Surrogate-model predictions

| Formula | Symmetry | System | Method | Migration barrier [eV] |
|---|---|---|---|---|
| Nb | Im-3m | Sn migration by the vacancy mechanism, bcc, on Nb's site, paired with a vacancy of Nb | ML-estimated DFT-r2SCAN | 1.08 |
| corundum aluminium oxide | R-3c, rhombohedral | diffusion of interstitial manganese, neutral | ML-estimated DFT-r2SCAN | 2.25 |
| rutile stannic oxide | P42/mnm, tetragonal | diffusion of interstitial yttrium, +3 charge state | surrogate DFT-r2SCAN | 0.83 |
| ZnSe (zinc(II) selenide) | - | diffusion of interstitial titanium, +2 charge state | ML-predicted DFT-r2SCAN | 1.21 |
| orthorhombic yttrium trifluoride | Pnma, orthorhombic | diffusion of interstitial copper, +1 charge state | ML-estimated DFT-HSE06 | 1.06 |
| bixbyite scandium(III) oxide | Ia-3, cubic | diffusion of interstitial palladium, +3 charge state | estimated DFT-HSE06 | 1.9 |
| garnet Y3Al5O12 | Ia-3d, cubic | diffusion of interstitial palladium, neutral | ML-predicted DFT-HSE06 | 0.48 |
| TiO2 | I41/amd | vanadium migration by the interstitial mechanism, anatase, charge +3 | estimated DFT-r2SCAN | 1.2 |
| Ni (nickel) | - | platinum–vacancy pair moving on the nickel sublattice | ML-predicted DFT-r2SCAN | 1.45 |
| CdTe (cadmium telluride) | - | diffusion of interstitial silicon, +4 charge state | surrogate DFT-r2SCAN | 1.27 |
| bulk 2H-molybdenum(IV) sulfide | P63/mmc, hexagonal | diffusion of interstitial silicon, +4 charge state | ML-predicted DFT-r2SCAN | 1.52 |
| SiC | P63mc | Ca migration by the vacancy mechanism, 4H, on Si's site, paired with a vacancy of Si, charge -4 | ML-DFT-r2SCAN | 3.71 |